# Approximate values from a learned model for known or invented materials (not calculations)

According to ML-r2SCAN+D3, melt-quenched amorphous Se-As (15 at.% As, balance Se) (remark: a learned potential made the glass) has an estimated energy gap excluding band tails of 1.61 eV.

According to ML-HSE06, melt-quenched amorphous LaSiAlON (25.2 at.% La, 13 at.% Si, 3.8 at.% Al, 34.8 at.% O and 23.2 at.% N) (remark: a learned potential made the glass) has an estimated band gap including tail states of 3.68 eV.

According to ML-r2SCAN+D3, melt-quenched amorphous S-As-Ga (20 at.% As and 3 at.% Ga, balance S) (remark: a learned potential made the glass) has an estimated energy gap excluding band tails of 2.05 eV.

At the ML-r2SCAN+D3 level, melt-quenched amorphous Te-Si-Sb (11 at.% Si and 7 at.% Sb, balance Te) (remark: a learned potential made the glass) shows an estimated energy gap excluding band tails of 0.97 eV.

At the ML-r2SCAN+D3 level, melt-quenched amorphous Co-Ga-Se (32 at.% Ga and 22 at.% Se, balance Co) (remark: a learned potential made the glass) shows an estimated energy gap excluding band tails of 2.14 eV.

At the ML-r2SCAN level, melt-quenched amorphous germanium scandium oxide (Ge0.89Sc0.11O1.945) (remark: a learned potential made the glass) shows an estimated band gap including tail states of 3.68 eV.

At the ML-r2SCAN+D3 level, amorphous As18S82 (remark: a learned potential made the glass) shows an estimated energy gap excluding band tails of 2.26 eV.

According to ML-HSE06, amorphous Si72Ti19Al9 oxide (remark: a learned potential made the glass) has an estimated band gap including tail states of 4.73 eV.